Learned estimates of DFT results for materials that may not exist (not simulated directly)

Compound	Symmetry	Case	Theory	Remark	Result
Ca-Y-Ga compound Ca4YGa5	P4/mmm	-	ML-DFT-r2SCAN	-	predicted band gap 0.0 eV
Ca4Co3C5	P-1	-	ML-DFT-r2SCAN	-	hole effective mass m_h* 1.7 m_e
barium bismuth oxide (Ba2Bi2O5)	P-3m1	-	ML-r2SCAN+rVV10	-	electron effective mass 0.7 m_e
ordered Ba3Sr0.5Ca0.5Nb2O9	P-1	-	ML-DD-r2SCANH with spin-orbit coupling	-	predicted band gap 5.8 eV
Ca-Zn-Ga compound Ca3Zn2Ga9	I-4m2	-	ML-DFT-r2SCAN	-	K_0 62 GPa
Ra4Ba4PtHf7O24	P-3m1	-	ML-DFT-HSE06	-	predicted band gap 4.4 eV
Ba2HgSi2O7	C2/c	(100) surface, from the bulk band edges	ML-DFT-HSE06	-	ionisation energy 5.9 eV
InGaAs (In content 31.25%)–Ge heterointerface grown on GaAs(001)	-	-	ML-HSE06 with spin–orbit coupling	this method failed a lab check	ΔE_v (first layer relative to the second layer) -0.4 eV
amorphous Si0.69Al0.2Zr0.11O0.518N0.921	-	-	ML-r2SCAN with HSE06's shift	a learned potential made the glass; this method failed a lab check	predicted E_g (Tauc) 3.7 eV
Hf-Ir-Zn compound Hf2Ir4Zn3	C2/m	-	ML-DFT-r2SCAN	-	intraband plasma frequency 3.7 eV
barium magnesium fluoride (BaMgF4)	Cmc2_1	O substituting for F	ML-DFT-HSE06	further charges may be stable	E(1+/0) - E_VBM 1.9 eV
Y-Pt-Ga compound Y3Pt4Ga2	C2/m	-	ML-DFT-r2SCAN	-	predicted band gap 0.0 eV